crystal	symmetry	method	remark	highest Γ-point phonon frequency [cm⁻¹]
CdLu$_{2}$O$_{4}$	Fd-3m, No. 227	ML-HSEsol	without LO-TO splitting	601
Bi$_{6}$Ca$_{4}$O$_{13}$	Amm2, No. 38	ML-r2SCAN+rVV10	without LO-TO splitting	661
Ge$_{3}$AsTe$_{3}$	R3m, No. 160	ML-r2SCAN	without LO-TO splitting	230
KBe2B3O7	C2/c	ML-r2SCAN	without LO-TO splitting	1481
YLuFrSbO$_{6}$	C2, No. 5	ML-r2SCAN0	without LO-TO splitting	711
AlInBa$_{2}$O$_{5}$	Imma, No. 74	ML-r2SCAN	without LO-TO splitting	835
VYPbS$_{3}$	Pnma, No. 62	ML-r2SCAN	without LO-TO splitting	336
SmMoO3	Cmcm	ML-r2SCAN+U	without LO-TO splitting	671
GaMnCuS$_{3}$	Cm, No. 8	ML-r2SCAN	without LO-TO splitting	362
RuIr2O7	P21/c	ML-r2SCAN	without LO-TO splitting	738
V$_{2}$FeNa$_{2}$KO$_{8}$	P-3, No. 147	ML-r2SCAN+U	without LO-TO splitting	959
NiInPuO6	P-31c	ML-r2SCAN+U	without LO-TO splitting	712